Rough figures, taken from calculations and perturbed at random

{"formula": "o-HfO2", "sg": "Pca21", "case": "Hf-site Sc paired with Hf-site Si", "xc": "approximate HSE", "remark": "the host may rearrange around Sc_Hf–Si_Hf(+2); the host may rearrange around Sc_Hf(+1)", "Eb (positive = bound) for (Sc_Hf-Si_Hf)^{2+} from Sc_Hf^{1+} + Si_Hf^{1+} [eV]": 0.01}
{"formula": "4H-SiC", "case": "C self-interstitial paired with an interstitial F atom", "xc": "approximate HSE", "remark": "the host may rearrange around C_i–F_i(+1)", "Eb (positive = bound) for (C_i-F_i)^{1+} from C_i^{2+} + F_i^{1-} [eV]": 2.54}
{"formula": "GaN", "case": "Ga-site Ca paired with N-site P", "xc": "approximate HSE", "remark": "Ca_Ga–P_N(+5) can rearrange into a lower defect; Ca_Ga–P_N(+5) may not be converged; Ca_Ga–P_N can rearrange into a lower defect", "E(1+/5+) - E_VBM [eV]": 0.65}
{"formula": "α-Al2O3", "case": "Al-site Ca", "xc": "approximate HSE", "E(1-/0) - E_VBM [eV]": 0.83}
{"formula": "monoclinic ZrO2", "sg": "P21/c", "case": "Zr-site Hf paired with an interstitial H atom", "xc": "approximate HSE", "E(1-/1+) - E_VBM [eV]": 3.81}
{"formula": "ordered Hf0.5Zr0.5O2", "sg": "Pc", "case": "Hf-site W paired with an interstitial H atom, an ordered alloy", "xc": "approximate HSE", "Eb (positive = bound) for (W_Hf-H_i)^{3+} from W_Hf^{2+} + H_i^{1+} [eV]": -0.7}